Estimates from a network trained on simulations for possibly hypothetical materials.

ML-HSE gives the (011̄) face of C₂₄H₂₂CuN₄O₈ (space group P1̄, no. 2) (from the bulk band edges) an ionization potential (IP) of 6.33 eV. ML-r²SCAN gives the (321) face of ordered AlSb₀.₅P₀.₅ (space group I4̄2d, no. 122) (from the bulk band edges) an ionization potential (IP) of 5.46 eV. ML-r2SCAN+rVV10 predicts that the (001) face of Ba₃SeS₂ (space group C2/c, no. 15) (from the bulk band edges) has an ionization potential (IP) of 4.63 eV. ML-HSE gives the (31̄2̄1) face of ordered Hg₀.₅Zn₀.₅SiAs₁.₅P₀.₅ (space group R3, no. 146) (from the bulk band edges) an ionization potential (IP) of 5.43 eV.